{"formula": "hexagonal SrNiAlSi", "sg": "P-6m2, no. 187", "xc": "ML-DFT (r2SCAN)", "reflectance (650 nm) [%]": 45.0}
{"formula": "La4PtSe2S", "sg": "P2/m", "xc": "ML-r2SCAN+rVV10", "reflectance (650 nm) [%]": 29.9}
{"formula": "monoclinic Ca₂Tb₆In₉Pd₄", "sg": "Pm, no. 6", "xc": "ML-DFT (r2SCAN)", "reflectance (650 nm) [%]": 57.6}
{"formula": "BaCa2Al2In2", "sg": "R-3m", "xc": "ML-DFT (r2SCAN)", "reflectance (650 nm) [%]": 55.6}
{"formula": "tetragonal Ag₆PtBi", "sg": "P4/mmm, no. 123", "xc": "ML-DFT (r2SCAN)", "reflectance (650 nm) [%]": 69.4}
{"formula": "La4Ag3Au", "sg": "Pm", "xc": "ML-DFT (r2SCAN)", "reflectance (650 nm) [%]": 62.7}
{"formula": "RbPt4Ge4", "sg": "I4/m", "xc": "ML-DFT (r2SCAN)", "reflectance (650 nm) [%]": 48.5}
{"formula": "Ba8RhPt2Sn", "sg": "Cmmm", "xc": "ML-DFT (r2SCAN)", "reflectance (650 nm) [%]": 47.0}